Estimates, from a fitted model

Table. ML-estimated lattice constant a [ångströms].
Gd₂MgPd₂ (space group P4/mbm) 7.56
LiBe3B3Pb3O9F4 (space group R3m) 7.89
Cs₃Bi₁.₅₂Sb₀.₄₈Br₉ (space group P3̄m1) 8.79
Mg₀.₀₆₃Zr₀.₀₆₃Al₀.₈₆₅₃Ga₀.₀₀₈₇N (space group P6₃mc) 4.404
KYMo₂O₈ (space group I4₁/a) 5.417
CaBPF₁₀ (space group P6̄2m) 9.08
CeMo2Pt2C (space group P4/mmm) 4.355
Cu₀.₀₃Co₀.₉₇Sc₂Se₄ (space group Fd3̄m) 10.88